Surrogate-model predictions

With ML-predicted DFT-HSE06, we obtain for a defect pair of zinc incorporated on the gallium sublattice and interstitial potassium in gallium phosphide (GaP) a binding energy (positive if they attract) (between neutral defects) of 2.74 eV.
With ML-predicted DFT-HSE06, we obtain for Mo on Ga's site next to Sn on Ga's site in β-Ga2O3 (C2/m) (remark: shallow levels aren't counted) a transition level above valence band (+3/+2) of 1.71 eV.
With ML-DFT-HSE06, we obtain for diffusion of interstitial phosphorus in bulk 2H-WSe2 (P6_3/mmc, No. 194) (+3 charge state) a migration barrier of 1.47 eV.
Calculations on a defect pair of silver incorporated on the hafnium sublattice and aluminum incorporated on the hafnium sublattice in monoclinic ordered Hf0.5Zr0.5O2 (Pc, No. 7) (ordered alloy) with ML-estimated DFT-HSE06 (remark: shallow levels aren't counted) yield a transition level above valence band (-2/-4) of 2.09 eV.
Calculations on a defect pair of chromium incorporated on the silicon sublattice and interstitial fluorine in 4H-SiC with estimated DFT-HSE06 yield a binding energy (positive if they attract) (Cr_Si(0) + F_i(-1) → Cr_Si–F_i(-1)) of 0.71 eV.
Calculations on a defect pair of an oxygen vacancy and interstitial lithium in α-quartz SiO2 (P3_221, No. 154) with ML-predicted DFT-HSE06 (remark: shallow levels aren't counted) yield a transition level below conduction band (+1/0) of 1.87 eV.
Calculations on diffusion of interstitial carbon in monoclinic HfO2 (P2_1/c, No. 14) (neutral) with ML-predicted DFT-HSE06 yield a migration barrier of 2.17 eV.
Calculations on diffusion of interstitial strontium in diamond-cubic C (Fd-3m, No. 227) (+2 charge state) with ML-DFT-r2SCAN yield a migration barrier of 2.71 eV.
With estimated DFT-HSE06, we obtain for diffusion of interstitial palladium in cadmium telluride (CdTe) (+2 charge state) a migration barrier of 0.71 eV.
With ML-estimated DFT-HSE06, we obtain for a defect pair of lanthanum incorporated on the aluminum sublattice and tin incorporated on the aluminum sublattice in α-Al2O3 (remark: shallow levels aren't counted) a transition level above valence band (+3/+2) of 0.03 eV.
Calculations on Fe on B's site next to Na on B's site in h-BN (P63/mmc) with ML-estimated DFT-HSE06 (remark: shallow levels aren't counted) yield a transition level below conduction band (+1/0) of 4.71 eV.
With surrogate DFT-HSE06, we obtain for a defect pair of boron incorporated on the germanium sublattice and magnesium incorporated on the germanium sublattice in α-quartz GeO2 a binding energy (positive if they attract) (between neutral defects) of 1.61 eV.
Calculations on N migration by the interstitial mechanism in CaF2 (Fm-3m) (fluorite-type, charge +3) with ML-DFT-r2SCAN yield a migration barrier of 1.03 eV.
With surrogate DFT-HSE06, we obtain for a defect pair of carbon incorporated on the oxygen sublattice and zinc incorporated on the titanium sublattice in rutile TiO2 (P4_2/mnm, No. 136) (remark: shallow levels aren't counted) a transition level above valence band (+4/+2) of 2.2 eV.
With surrogate DFT-HSE06, we obtain for a defect pair of tin incorporated on the gallium sublattice and titanium incorporated on the gallium sublattice in gallium nitride (GaN) a binding energy (positive if they attract) (Sn_Ga(+1) + Ti_Ga(+1) → Sn_Ga–Ti_Ga(+2)) of -0.42 eV.
Calculations on diffusion of interstitial gallium in Ge (-1 charge state) with ML-predicted DFT-r2SCAN yield a migration barrier of 0.82 eV.
With estimated DFT-HSE06, we obtain for vanadium migration by the interstitial mechanism in Y3Al5O12 (Ia-3d) (garnet, charge +1) a migration barrier of 1 eV.
Calculations on a defect pair of gallium incorporated on the silicon sublattice and interstitial vanadium in β-Si3N4 (P6_3/m, No. 176) with estimated DFT-HSE06 yield a binding energy (positive if they attract) (between neutral defects) of 4.07 eV.
With ML-predicted DFT-HSE06, we obtain for a defect pair of an indium antisite on the oxygen site and interstitial lithium in bixbyite In2O3 a binding energy (positive if they attract) (between neutral defects) of 1.19 eV.
With estimated DFT-HSE06, we obtain for a defect pair of fluorine incorporated on the arsenic sublattice and hafnium incorporated on the boron sublattice in cubic BAs (F-43m, No. 216) (remark: shallow levels aren't counted) a transition level above valence band (+1/0) of 0.84 eV.
Calculations on a defect pair of aluminum incorporated on the scandium sublattice and niobium incorporated on the scandium sublattice in bixbyite Sc2O3 with surrogate DFT-HSE06 yield a binding energy (positive if they attract) (Fermi level at mid-gap) of 0.27 eV.
Calculations on a defect pair of nitrogen incorporated on the oxygen sublattice and sulfur incorporated on the oxygen sublattice in rutile SnO2 (P4_2/mnm, No. 136) with ML-predicted DFT-HSE06 (remark: shallow levels aren't counted) yield a transition level above valence band (+5/+4) of 0.12 eV.
Calculations on diffusion of interstitial rhenium in gallium arsenide (GaAs) (+1 charge state) with ML-DFT-r2SCAN yield a migration barrier of 1.08 eV.
With estimated DFT-HSE06, we obtain for a defect pair of arsenic incorporated on the indium sublattice and interstitial sodium in indium phosphide (InP) (remark: shallow levels aren't counted) a transition level above valence band (+2/+1) of 0.33 eV.
Calculations on a defect pair of carbon incorporated on the aluminum sublattice and gallium incorporated on the aluminum sublattice in rhombohedral LaAlO3 (R-3c, No. 167) with estimated DFT-HSE06 yield a binding energy (positive if they attract) (Fermi level at the conduction band's bottom) of 0.08 eV.
With ML-estimated DFT-HSE06, we obtain for F on O's site next to interstitial Co in monoclinic ZrO2 (P21/c) (remark: shallow levels aren't counted) a transition level above valence band (+4/+3) of 0.99 eV.
Calculations on a defect pair of a substitutional chromium atom and interstitial iron in Si with ML-DFT-HSE06 yield a binding energy (positive if they attract) (Cr_Si(0) + Fe_i(+1) → Cr_Si–Fe_i(+1)) of 0.55 eV.
Calculations on P on N's site next to interstitial Na in wurtzite AlN (P63mc) with estimated DFT-HSE06 (remark: shallow levels aren't counted) yield a transition level above valence band (+3/+2) of 0.07 eV.
With surrogate DFT-HSE06, we obtain for diffusion of interstitial nitrogen in tetragonal SnO (P4/nmm, No. 129) (neutral) a migration barrier of 1.39 eV.
Calculations on a defect pair of germanium incorporated on the zinc sublattice and niobium incorporated on the indium sublattice in monoclinic indium gallium zinc oxide (InGaZnO4) (P2/m, No. 10) (ordered alloy) with ML-predicted DFT-HSE06 (remark: shallow levels aren't counted) yield a transition level below conduction band (+4/+2) of 0.08 eV.
Calculations on a defect pair of oxygen incorporated on the silicon sublattice and interstitial oxygen in zinc-blende Si0.5Ge0.5 (F-43m, No. 216) (ordered alloy) with surrogate DFT-HSE06 yield a binding energy (positive if they attract) (O_Si(0) + O_i(0) → O_Si–O_i(0)) of 1.08 eV.
Calculations on a defect pair of bromine incorporated on the sulfur sublattice and a sulfur interstitial in molybdenite (MoS2) (P6_3/mmc, No. 194) with ML-DFT-HSE06 yield a binding energy (positive if they attract) (Br_S(+1) + S_i(0) → Br_S–S_i(+1)) of 0.04 eV.